Surrogate-model predictions

At the ML-estimated HSE06 level, boron at a gallium site paired with an I_As substitution in CuAu-I ordered InGaAs2 (an ordered alloy) shows a binding energy with pair and constituents neutral of -0.05 eV. At the estimated HSE06 level, Mo occupying one In site directly beside the P-on-In substitution in zinc-blende InP shows a binding energy (positive if they attract) (Mo_In(+1) + P_In(0) → Mo_In–P_In(+1)) of 0.63 eV. According to ML-predicted HSE06, substitutional Li on the Hf sublattice next to N substituting for O in Hf0.5Zr0.5O2 in hafnia's polar orthorhombic form, with Hf and Zr in alternate (001) planes has a binding energy (Fermi level at mid-gap) of -0.7 eV. At the estimated HSE06 level, Sb occupying one C site as a nearest neighbour of a vacant C site in 4H-SiC shows a binding energy (positive if they attract) (Sb_C(+1) + v_C(-1) → Sb_C–v_C(0)) of 2.44 eV. At the ML-HSE06 level, substitutional Si on the Al site immediately neighbouring a single Co interstitial in wurtzite AlN shows a E_B (neutral) of 1.43 eV. At the ML-HSE06 level, the nearest-neighbour pair of K occupying one Ga site and W occupying one Ga site in InGaZnO4 [P2/m] (an ordered alloy) shows a binding energy (positive if they attract) (Fermi level at the conduction band's bottom) of 1.05 eV. At the ML-estimated HSE06 level, Zn occupying one Si site in the first coordination shell of an extra Cl atom between lattice sites in silicon shows a complex binding energy with E_F at the conduction band's bottom of 1.44 eV. According to ML-predicted HSE06, substitutional As on the N site paired with B substituting for Si at nearest-neighbour distance in β-Si3N4 has a neutral binding energy of 2.28 eV. According to ML-estimated HSE06, the K_Al-Co_i complex in alpha-Al2O3 [R-3c] has a binding energy (positive if they attract) (K_Al(-1) + Co_i(+2) → K_Al–Co_i(+1)) of 2.31 eV. At the ML-HSE06 level, Ta substituting for Zn directly beside Hf at a site normally held by Zn in zinc-blende ZnSe [F-43m] shows a defect-pair binding energy for Hf_Zn(+2) + Ta_Zn(+1) → Hf_Zn–Ta_Zn(+3) of -0.53 eV. At the estimated HSE06 level, the C_Si-Cl_i pair in hafnon, HfSiO4 shows a pair binding energy at total charge +2 of 1.49 eV. At the ML-HSE06 level, a single Ag atom replacing Hf in the first coordination shell of substitutional P on the O site in monoclinic HfO2 [P21/c] shows a binding energy (positive if they attract) (Ag_Hf(-3) + P_O(-1) → Ag_Hf–P_O(-4)) of -0.02 eV.